All results below come from a machine-learned surrogate that estimates what the named method would give; none is a calculation or measurement. Some random noise has been added.

The ML-predicted r2SCAN+rVV10 separation energy per unit area (after relaxation, impurity kept on the side that minimizes the energy) for Mo(110) bonded to ZrN(110) (rock salt structure) with an amount of Cl equivalent to 1/2 ML in between (remark: this method has passed no lab check, and failed one on pairs that react) is 0.8 J/m².
In ML-predicted r2SCAN+rVV10, the interfacial work of separation (both surfaces relaxed, impurity retained by the one that binds it more strongly) associated with the Cu(001)-on-fluorite-type CaF2(111) interface carrying Cr at a coverage of 0.42 ML (remark: this method failed a lab check: a work of adhesion's change between two substrates) is 0.7 J/m².
Within ML-predicted r2SCAN, the relaxed work of separation (cost per unit area of detaching the film, with the impurity on the more favourable face) for an overlayer of Sn(100) on Co-ended FeSi-type CoSi(111) with 9.0e14 atoms/cm² of Al at the buried interface (remark: not checked against measurements) comes to 1.2 J/m².
Property: film-substrate work of separation (including relaxation, with the impurity remaining on the surface where it is more stable); system: the Nb(110)-on-Ta2B(101) (CuAl2 structure) interface carrying S at a dose of 1.1e15 cm^-2 (remark: this method has passed no lab check, and failed one on pairs that react); ML-predicted r2SCAN+rVV10 value: 3.2 J/m².
Checked the ML-predicted r2SCAN+rVV10 separation energy per unit area (after relaxation, impurity kept on the side that minimizes the energy) for Mg-ended KMgF3(001) (cubic perovskite structure) coated with RuAl(110), with 12.7 atoms of C per square nanometre at the boundary (remark: this method failed a lab check: a work of adhesion's change between two substrates) and got 0.41 J/m².
According to ML-predicted r2SCAN, the film-substrate work of separation (including relaxation, with the impurity remaining on the surface where it is more stable) for the In(101)/MnP-type NiSi(011) junction incorporating Cl impurities at 3.0e14 cm⁻² (remark: not checked against measurements) equals about 0.9 J/m2.
The ML-predicted r2SCAN data give the film-substrate work of separation (including relaxation, with the impurity remaining on the surface where it is more stable) for Al3Sc(111) on AlF3(01-12) (rhombohedral trifluoride structure) with 0.30 ML of C between them (remark: not checked against measurements) as 0.8 J/m².
The value we adopt for the ML-predicted r2SCAN relaxed work of adhesion of bismite-type Bi2O3(010) covered first with 3/4 ML of Cl and then with Ir(001) (remark: not checked against measurements) is 0.06 J/m².
Property: work of separation (relaxed separated slabs minus the joined interface, per unit area, with the impurity on its preferred side); system: Sn(100) on rock salt-type KCl(001) with 12.0 atoms of F per square nanometre where the two meet (remark: not checked against measurements); ML-predicted r2SCAN value: 0.1 J/m².
[ML-predicted r2SCAN] The relaxed work of separation (cost per unit area of detaching the film, with the impurity on the more favourable face) for the Cu(001)/ζ-Fe2N-type W2C(111) interface after the addition of C at an areal density of 6.1 nm^-2 (remark: not checked against measurements) is about 2.3 J/m².
With exchange and correlation described by ML-predicted r2SCAN+rVV10, the relaxed work of separation (cost per unit area of detaching the film, with the impurity on the more favourable face) for the interface between Pb(111) and Zr-ended Zr2SnC(0001) (211 MAX structure) containing 11.7 atoms of Zr per square nanometre (remark: this method has passed no lab check, and failed one on pairs that react) is about 2.5 J/m2.
